Estimated by a model fitted to DFT

HoHg(110) (Pm-3m) grown on Ti5Si3(10-10) (P6_3/mcm) / ML-predicted r2SCAN+rVV10 / work of separation per unit area: 2.96 J/m^2
R-3c Al2O3(0001) on P-3m1 MgI2(01-11) / ML-predicted r2SCAN+rVV10 / work of separation per unit area: 1.11 J/m^2
V2C(010) (Pbcn) grown on Tm(10-11) (P6_3/mmc) / ML-predicted r2SCAN+rVV10 / work of separation per unit area: 3.89 J/m^2
Fe(100) (Im-3m) grown on InGaO3(11-20) (P6_3/mmc) / ML-predicted r2SCAN+rVV10 (remark: this method failed a lab check: work of separation) / work of separation per unit area: 2.08 J/m^2
Ti3O(0001) (P-31c) grown on ScAlN2(100) (Pmc2_1) [wurtzite (11-20)] / ML-predicted r2SCAN+rVV10 (remark: this method failed a lab check: work of separation) / work of separation per unit area: 3.93 J/m^2
RuAl(110) on HfSi2(101) (C49 structure) / ML-predicted r2SCAN+rVV10 (remark: this method has passed no lab check, and failed one on pairs that react) / interface separation energy: 3.61 J/m^2
VTc(110) (Pm-3m) grown on Gd2O3(110) (Ia-3) / ML-predicted r2SCAN+rVV10 (remark: this method failed a lab check: work of separation) / work of separation per unit area: 2.17 J/m^2
Pd3Sn(111) (Pm-3m) grown on BaMg2Sb2(0001) (P-3m1) / ML-predicted r2SCAN+rVV10 (remark: this method failed a lab check: work of separation) / work of separation per unit area: 1.43 J/m^2
Mo(100) (Im-3m) grown on NbP(101) (I4_1md) / ML-predicted r2SCAN+rVV10 / work of separation per unit area: 4.78 J/m^2
Rh2P(110) (Fm-3m) grown on NdAlO3(10-14) (R-3c) / ML-predicted r2SCAN+rVV10 (remark: this method failed a lab check: work of separation) / work of separation per unit area: 1.35 J/m^2
Co(0001) coating on rock salt-structured NbN(001) / ML-predicted r2SCAN+rVV10 (remark: this method has passed no lab check, and failed one on pairs that react) / interface separation energy: 3.07 J/m^2
YPt2(111) (Fd-3m) grown on Au(100) (Fm-3m) / ML-predicted r2SCAN+rVV10 / work of separation per unit area: 3.32 J/m^2